Estimates, from a fitted model

For each compound: ML-estimated volume per atom [Å³]; ML-estimated Young's modulus [GPa]; ML-estimated bulk modulus [GPa]
PrCd2Te, 27, 68, 51
SiCuI4, 35, 22, 16.2
SbBa2GdCu2O8, 13.6, 160, 110
La7O12, 16.3, 120, 117
Fe0.97Nb0.03, 12.0, 210, 158
LuCoGe, 16.7, 170, 125
Ag3YN2O6, 13.6, 45, 57
KErZnTe3, 33, 35, 23.6
Ni(BrO3)2·2H2O [P21/c], 11.5, 47, 29.1
LiBiC16Br12O4F24, 17.8, 11, 8.5
TiC4N8Li14S2F6, 11.8, 53, 38.1
Ba2Sm6TiSiO15, 14.8, 150, 124
PrSi2Zn2, 18.4, 120, 82
K5CuTlS3Se3, 29, 29, 21.5
KBaCCl6, 27, 18, 17.3
CsVHAs3O10, 14.8, 68, 41.7
Pd0.6Cu0.4, 13.6, 140, 173
Rb2TeW3O13, 15.2, 80, 63
Lu2GaIr1.9Rh0.1, 18.9, 130, 148
Na2GeSb2O8, 12.5, 110, 88
Cs5Re19, 22, 110, 85
Ba3B3As5, 26, 55, 35.3
K3NdTe2O9, 15.5, 100, 78
Rb2P4PtBr2O8 [P2_1/c, no. 14], 19.8, 29, 19.5